{"formula": "GePtTe3", "sg": "C2/m, no. 12", "xc": "ML-r2SCAN+rVV10", "effective hole mass [m_0]": 0.60}
{"formula": "SrBeScBO5", "sg": "Cm", "xc": "ML-DFT-r2SCAN", "effective hole mass [m_0]": 1.92}
{"formula": "BHK2O3", "sg": "Pnma, no. 62", "xc": "ML-DFT-r2SCAN", "effective hole mass [m_0]": 4.8}
{"formula": "CaMg(O2)2", "sg": "R-3", "xc": "ML-r2SCAN+rVV10", "effective hole mass [m_0]": 3.4}
{"formula": "MgSe4Tm2 spinel", "xc": "ML-r2SCAN, averaged at 300 K, over all directions", "⟨m_h*⟩ [m_0]": 0.88}
{"formula": "Na2MnCl4", "sg": "Pbam", "xc": "ML-r2SCAN+U", "effective hole mass [m_0]": 5.5}
{"formula": "Ra2La2NiPtO8", "sg": "Pnma", "xc": "ML-DFT-r2SCAN", "effective hole mass [m_0]": 3.5}
{"formula": "Br5ClCs2Re", "sg": "I4mm, no. 107", "xc": "ML-r2SCAN+rVV10", "effective hole mass [m_0]": 2.51}
{"formula": "CsTbSe2", "sg": "Imm2", "xc": "ML-r2SCAN+rVV10", "effective hole mass [m_0]": 0.73}
{"formula": "protactinium tetrabromide (PaBr4)", "sg": "I41/amd, no. 141", "xc": "ML-r2SCAN+rVV10", "effective hole mass [m_0]": 28.3}
{"formula": "AlCs2CuP2", "sg": "Ibam, no. 72", "xc": "ML-r2SCAN+rVV10", "effective hole mass [m_0]": 0.75}
{"formula": "C8H15ClN2O", "sg": "P-1", "xc": "ML-DFT-r2SCAN", "effective hole mass [m_0]": 10.3}
{"formula": "BiCa24Co5O36", "sg": "P-3, no. 147", "xc": "ML-r2SCAN+U", "effective hole mass [m_0]": 12.2}
{"formula": "Cl6ThZn", "sg": "P-31c, no. 163", "xc": "ML-r2SCAN+rVV10, averaged at 300 K", "⟨m_h*⟩ [m_0]": 4.4}
{"formula": "Ba2CuO2F", "sg": "Cm", "xc": "ML-DFT-r2SCAN", "effective hole mass [m_0]": 12.7}
{"formula": "LiNbSiO5", "sg": "Pccm", "xc": "ML-DFT-r2SCAN", "effective hole mass [m_0]": 3.09}
{"formula": "pyrochlore samarium zirconate", "xc": "ML-DFT-r2SCAN", "effective hole mass [m_0]": 1.48}
{"formula": "Cl6GeK3", "sg": "P21/c, no. 14", "xc": "ML-r2SCAN+U+rVV10", "effective hole mass [m_0]": 11.5}
{"formula": "CrF9OSn2", "sg": "C2/m, no. 12", "xc": "ML-r2SCAN+U+rVV10", "effective hole mass [m_0]": 21.2}
{"formula": "C14H22N2FeO4S4", "sg": "P-1, no. 2", "xc": "ML-r2SCAN+rVV10", "effective hole mass [m_0]": 18.2}
{"formula": "La13H26C13O12F2", "sg": "P1, no. 1", "xc": "ML-r2SCAN+rVV10", "effective hole mass [m_0]": 5.0}
{"formula": "InLiMg6S8", "sg": "Fm-3m, no. 225", "xc": "ML-DFT-r2SCAN", "effective hole mass [m_0]": 1.16}
{"formula": "C22H32I2O5", "sg": "P1, no. 1", "xc": "ML-r2SCAN+rVV10", "effective hole mass [m_0]": 12.5}
{"formula": "Co2(SnSe3)Cl2", "sg": "P21/m", "xc": "ML-r2SCAN+U+rVV10", "effective hole mass [m_0]": 1.63}
{"formula": "silver ditungstate (Ag2W2O7)", "sg": "P-1, no. 2", "xc": "ML-r2SCAN+rVV10", "effective hole mass [m_0]": 2.78}
{"formula": "TlAgMgCdSe4", "sg": "P-42c", "xc": "ML-r2SCAN+rVV10", "effective hole mass [m_0]": 0.82}
{"formula": "magnesium dititanate (MgTi2O5)", "sg": "C2/c, no. 15", "xc": "ML-r2SCAN+U", "effective hole mass [m_0]": 2.99}
{"formula": "C13H8N2OTe", "sg": "C2", "xc": "ML-r2SCAN+rVV10", "effective hole mass [m_0]": 4.3}
{"formula": "La2Na2O6Pd", "sg": "C2/m, no. 12", "xc": "ML-DFT-r2SCAN", "effective hole mass [m_0]": 4.0}
{"formula": "Ga2Os3Sb5", "sg": "I-43m, no. 217", "xc": "ML-r2SCAN+rVV10", "effective hole mass [m_0]": 0.88}
{"formula": "GdHfMgAg2F11", "sg": "P-1", "xc": "ML-DFT-r2SCAN", "effective hole mass [m_0]": 18.7}
{"formula": "AgBr2F2K2", "sg": "Pmm2, no. 25", "xc": "ML-r2SCAN+rVV10", "effective hole mass [m_0]": 2.29}